Estimated by a model fitted to DFT

crystal & theory & remark & result \\
\hline
orthorhombic PtGe$_2$(010) with a tetragonal Nb$_3$Si$_2$(110) overlayer & ML-estimated r²SCAN+rVV10 & - & work of interfacial separation 3.42 J m⁻² \\
hexagonal CdSe(0001)B with a rhombohedral SrSn$_2$As$_2$(0001) overlayer & ML-estimated r²SCAN+rVV10 & this method failed a lab check: work of separation & work of interfacial separation 0.57 J m⁻² \\
Os(0001)/SrF$_2$(110) (fluorite type) interface & ML-estimated r²SCAN+rVV10 & this method failed a lab check: a work of adhesion's change between two substrates & work of separation (WoS) 0.49 J m⁻² \\
monoclinic TaAs$_2$(10-1) with a cubic TmTl(111) overlayer & ML-estimated r²SCAN+rVV10 & - & work of interfacial separation 2.24 J m⁻² \\
orthorhombic ScAlN$_2$(010) [wurtzite (10-10)] with a tetragonal ZrO$_2$(001) overlayer & ML-estimated r²SCAN+rVV10 & - & work of interfacial separation 2.09 J m⁻² \\
I4/mmm MoSi2(001) on I4/mmm K2UO4(001) & ML-estimated r²SCAN+rVV10 & this method failed a lab check: work of separation & work of interfacial separation 0.4 J m⁻² \\
Pm-3m ZrRu(100) on Fm-3m Cs2TeBr6(111) & ML-estimated r²SCAN+rVV10 & this method failed a lab check: work of separation & work of interfacial separation 1.93 J m⁻² \\
Pm-3m CuAu3(111) on Cmc21 MoP2(010) & ML-estimated r²SCAN+rVV10 & - & work of interfacial separation 1.76 J m⁻² \\
cubic Au(111) with an orthorhombic SrRuO$_3$(100) overlayer & ML-estimated r²SCAN+rVV10 & - & work of interfacial separation 1.12 J m⁻² \\
Fm-3m Rh(100) on Pa-3 CuS2(100) & ML-estimated r²SCAN+rVV10 & - & work of interfacial separation 2.85 J m⁻² \\
tetragonal AgInS$_2$(101) with a cubic Cu$_3$Au(110) overlayer & ML-estimated r²SCAN+rVV10 & this method failed a lab check: work of separation & work of interfacial separation 1.55 J m⁻² \\
trigonal Ti$_2$O(10-10) with a hexagonal Be(0001) overlayer & ML-estimated r²SCAN+rVV10 & - & work of interfacial separation 4.06 J m⁻² \\
rhombohedral In$_6$WO$_{12}$(11-20) with a hexagonal YSi$_2$(10-10) overlayer & ML-estimated r²SCAN+rVV10 & this method failed a lab check: work of separation & work of interfacial separation 1.3 J m⁻² \\
cubic La$_2$O$_3$(110) with a cubic PrH$_2$(110) overlayer & ML-estimated r²SCAN+rVV10 & this method failed a lab check: work of separation & work of interfacial separation 1.57 J m⁻² \\
I4/mmm VNi3(001) on P4mm BaTiO3(100) & ML-estimated r²SCAN+rVV10 & this method failed a lab check: work of separation & work of interfacial separation 2.67 J m⁻² \\
cubic Lu$_2$O$_3$(110) with a tetragonal ZrO$_2$(100) overlayer & ML-estimated r²SCAN+rVV10 & - & work of interfacial separation 3.2 J m⁻² \\
rhombohedral Sb$_2$TeSe$_2$(0001) with a tetragonal TiSb$_2$(112) overlayer & ML-estimated r²SCAN+rVV10 & this method failed a lab check: work of separation & work of interfacial separation 0.47 J m⁻² \\
Fd-3m Si(111) on Fm-3m Rb2Se(111) & ML-estimated r²SCAN+rVV10 & - & work of interfacial separation 0.48 J m⁻² \\
cubic NiAl(110) with an orthorhombic HfSi$_2$(001) overlayer & ML-estimated r²SCAN+rVV10 & - & work of interfacial separation 2.85 J m⁻² \\
monoclinic CaAl$_4$O$_7$(110) with a cubic ZrO$_2$(110) overlayer & ML-estimated r²SCAN+rVV10 & - & work of interfacial separation 2.1 J m⁻² \\
hexagonal Tc(0001) with a cubic LaMg(111) overlayer & ML-estimated r²SCAN+rVV10 & - & work of interfacial separation 2.94 J m⁻² \\
orthorhombic Cu$_3$Sn(001) with a tetragonal MnGa(001) overlayer & ML-estimated r²SCAN+rVV10 & - & work of interfacial separation 2.8 J m⁻² \\
orthorhombic MgGeN$_2$(010) with an orthorhombic ScGe$_2$(001) overlayer & ML-estimated r²SCAN+rVV10 & this method failed a lab check: work of separation & work of interfacial separation 1.78 J m⁻² \\
monoclinic NbAs$_2$(10-1) with an orthorhombic NbB(111) overlayer & ML-estimated r²SCAN+rVV10 & - & work of interfacial separation 2.38 J m⁻² \\